ML-HSE06 with spin–orbit coupling predicts that Cu2ZnSnTe2Se2 in C2 has a hole effective mass of 0.45 m_0.